Properties predicted by machine learning for known or invented materials (not first-principles results)

P42/mnm TiO2(100) on P21/c La2Si2O7(001); ML-r2SCAN+rVV10 with HSE06 band edges; valence band step from La2Si2O7 to TiO2 0.42 eV
rhombohedral CuRhO2 (10-14)/tetragonal Cu2ZnSnS4 (100) interface; ML-r2SCAN+rVV10 with HSE06 band edges; valence band step from Cu2ZnSnS4 to CuRhO2 -0.31 eV